Output of a DFT surrogate for materials that may not exist (not calculations)

InP0.75Sb0.25/Al0.25In0.75Sb on CdS0.3125Se0.6875(110) was studied in ML-HSE06 + SOC (remark: this method failed a lab check), where its VBO (InP0.75Sb0.25 − Al0.25In0.75Sb) equals -0.82 eV. amorphous Si21As9S53Te17 was studied in ML-r2SCAN+D3 (remark: a learned potential made the glass), where its predicted bandgap without tail states equals 1.94 eV. A neutral Dy vacancy in Dy2O2S in P-3m1 (Dy-rich) was studied in ML-DFT (r2SCAN), where its energy of formation equals 12.36 eV. Within ML-DFT (r2SCAN), La2Ag4Zn3(1 3 1) surface in No. 69 is found to have a specific surface energy of 1.00 J/m^2. Sn3PtO8 in Immm was studied in ML-DFT (r2SCAN), where its average electron effective mass equals 0.34 mₑ. YIrPtCo in Pmmm was studied in ML-DFT (r2SCAN), where its predicted bandgap energy equals 0.00 eV. Within ML-r2SCAN with HSE06 band edges, Ge on Ga's site in ZnGa2O4 in Imma (in the growth that favours it most) (remark: further charges may be stable) is found to have a ΔH_f (E_F = E_VBM + E_g/2) of -0.75 eV. Within ML-r2SCAN+rVV10, a La2O2Te(101)/CdO(100) stack (remark: this method failed a lab check) is found to have a work of separation per unit area of 0.93 J/m^2.